Neural-network predictions for real and hypothetical materials (not calculations):

Crystal; Symmetry; Case; Method; Result
Tm5Y11O24; Immm; at 300 K; ML-r²SCAN+U; isotope-pure lattice thermal conductivity (LTC) 10 W/m·K
(010) orthorhombic Ba₄FeTaO₈ surface; Cmmm, #65; from the bulk band edges; ML-r²SCAN+U; ionization potential 3.0 eV
tetragonal SrCoNiCN; P4/mbm, #127; -; ML-DFT-r2SCAN; predicted band gap Eg 0.0 eV
O-terminated diamond (111) covered by Ir₂Si; -; -; ML-DFT-r2SCAN; specific interface energy γi -3.1 J m⁻²